Surrogate-model predictions

With ML-HSE06, we obtain for K replacing a Si atom paired with a F atom at an interstitial site in 4H-SiC (remark: shallow levels aren't counted) a E(+2/+1) − E_VBM of 0.41 eV.
With estimated HSE06, we obtain for the nearest-neighbour pair of the N-on-O substitution and K at an interstitial site in wurtzite BeO (remark: shallow levels aren't counted) a E(+1/0) − E_VBM of 1.94 eV.
Calculations on substitutional Y on the Ga sublattice paired with a Fe_i interstitial in In0.5Ga0.5As, with In and Ga in alternate (001) planes (the real alloy is mostly random) with surrogate HSE06 (remark: shallow levels aren't counted) yield a +1/0 charge-state transition energy above the VBM of 0.57 eV.
Calculations on a Cu interstitial next to a Mn interstitial in rutile SnO2 (P42/mnm) with surrogate HSE06 (remark: shallow levels aren't counted) yield a E(+3/+2) − E_VBM of 1.61 eV.
Calculations on a C atom occupying an O site next to substitutional Ga on the O sublattice in bixbyite Sc2O3 with surrogate HSE06 (remark: shallow levels aren't counted) yield a transition level above valence band (0/-1) of 3.67 eV.
Calculations on P on Hf's site next to S on O's site in m-HfO2 with estimated HSE06 (remark: shallow levels aren't counted) yield a +7/+5 level relative to the VBM of 0.58 eV.
With ML-HSE06, we obtain for Ag occupying one Sr site immediately neighbouring Fe on the Ti sublattice in tetragonal SrTiO3 (remark: shallow levels aren't counted) a transition level above valence band (-1/-2) of 0.96 eV.
Calculations on Mg on C's site next to Sb on C's site in C (Fd-3m) with surrogate HSE06 (remark: shallow levels aren't counted) yield a transition level above valence band (+1/0) of 3.18 eV.
Calculations on a nearest-neighbor pair of a V_La vacancy and a C_O substitution in hexagonal La2O3 (P-3m1) with estimated HSE06 (remark: shallow levels aren't counted) yield a -1/-3 level, VBM-referenced of 3.82 eV.
Calculations on P on the La sublattice as a nearest neighbour of substitutional N on the O site in rhombohedral LaAlO3 (R-3c) with ML-estimated HSE06 (remark: shallow levels aren't counted) yield a thermodynamic -3/-4 level above the valence band of 5.27 eV.
Calculations on the Cu_Ga-Ni_i complex in zinc-blende GaAs with estimated HSE06 (remark: shallow levels aren't counted) yield a (-1/-2) level measured from the valence band maximum of 0.88 eV.
With ML-estimated HSE06, we obtain for the C_O substitutional defect and one Si atom in place of a host Al atom on neighbouring sites in θ-Al2O3 (remark: shallow levels aren't counted) a transition level for +5/+4 relative to the VBM of 1 eV.
With ML-predicted HSE06, we obtain for the F_As-Cr_i pair in zinc-blende AlAs (F-43m) (remark: shallow levels aren't counted) a ε(+3/+2) above the valence band maximum of 0.05 eV.
With ML-estimated HSE06, we obtain for the nearest-neighbour configuration of W occupying one Zr site and Ta on the Zr sublattice in monoclinic ZrO2 (P21/c) (remark: shallow levels aren't counted) a position of the -1/-2 level above the VBM of 5.21 eV.
Calculations on Se occupying one O site with interstitial Cu as its nearest neighbour in rutile (TiO2) with ML-estimated HSE06 (remark: shallow levels aren't counted) yield a E(+6/+4) − E_VBM of 0.66 eV.
Calculations on a single H interstitial immediately neighbouring Se substituting for P in zinc-blende GaP with ML-estimated HSE06 (remark: shallow levels aren't counted) yield a +2/0 level, VBM-referenced of 0.66 eV.